## film of TaO$_{2}$(100) (P4$_{2}$/mnm) on MgB$_{9}$N(10-11) (R-3m)
ML-r2SCAN+rVV10 with HSE06 band edges results
remark: this method failed a lab check
n-type barrier height: 1.1 eV

## film of Sn(110) (I4$_{1}$/amd) on CaCO$_{3}$(10-14) (R-3c)
ML-r2SCAN+rVV10 with HSE06 band edges results
remark: this method failed a lab check
n-type barrier height: 3.6 eV

## Pnma CoB(210) on P4/nmm TmOBr(001)
ML-r2SCAN+rVV10 with HSE06 band edges results
remark: this method failed a lab check; 4f levels left out
n-type barrier height: 2.2 eV

## film of Au(100) (Fm-3m) on ZnAl$_{2}$O$_{4}$(100) (Fd-3m), coincidence cell 3
ML-r2SCAN+rVV10 with HSE06 band edges results
remark: this method failed a lab check
n-type barrier height: 2.4 eV

## film of Cu$_{3}$Au(100) (Pm-3m) on Sr$_{2}$TiO$_{4}$(001) (I4/mmm)
ML-r2SCAN+rVV10 with HSE06 band edges results
remark: this method failed a lab check
n-type barrier height: 0.4 eV

## P63/mmc CrSb(10-10) on P42/mnm MgF2(101)
ML-r2SCAN+rVV10 with HSE06 band edges results
remark: this method failed a lab check
n-type barrier height: 3.7 eV

## film of Ti$_{2}$AlN(0001) (P6$_{3}$/mmc) on ZnSe(111)B (F-43m), coincidence cell 2
ML-r2SCAN+rVV10 with HSE06 band edges results
remark: this method failed a lab check
n-type barrier height: 0.8 eV

## P4/mmm MnAl(001) on Cmc21 Sr2Nb2O7(010)
ML-r2SCAN+rVV10 with HSE06 band edges results
remark: this method failed a lab check
n-type barrier height: -0.1 eV

## film of NbN(10-10) (P-6m2) on SrZnF$_{4}$(001) (I4$_{1}$/a)
ML-r2SCAN+rVV10 with HSE06 band edges results
remark: this method failed a lab check
n-type barrier height: 2.8 eV

## film of C(0001) (P6$_{3}$/mmc) on Cu$_{2}$GeS$_{3}$(010) (Cc)
ML-r2SCAN+rVV10 with HSE06 band edges results
remark: this method failed a lab check
n-type barrier height: 0.3 eV

## Im-3m Cr(110) on Cmc21 Bi2GeO5(110)
ML-r2SCAN+rVV10 with HSE06 band edges results
remark: this method failed a lab check
n-type barrier height: 0.5 eV

## film of Bi(0001) (R-3m) on PtS(100) (P4$_{2}$/mmc)
ML-r2SCAN+rVV10 with HSE06 band edges results
remark: this method failed a lab check
n-type barrier height: 0.9 eV

## film of Ni$_{3}$Si(111) (Pm-3m) on CeO$_{2}$(110) (Fm-3m)
ML-r2SCAN+rVV10 with HSE06 band edges results
remark: this method failed a lab check
n-type barrier height: 0.7 eV

## Fm-3m YP(100) on P-4m2 AlInAs2(112) [zincblende (110)], fit 3
ML-r2SCAN+rVV10 with HSE06 band edges results
remark: this method failed a lab check
n-type barrier height: 0.8 eV

## Fm-3m Ag(110) on C2221 Y3TaO7(100)
ML-r2SCAN+rVV10 with HSE06 band edges results
remark: this method failed a lab check
n-type barrier height: 2.1 eV

## film of Co$_{2}$Al$_{9}$(001) (P2$_{1}$/c) on TaVO$_{5}$(100) (Pnma)
ML-r2SCAN+rVV10 with HSE06 band edges results
remark: this method failed a lab check
n-type barrier height: 0.0 eV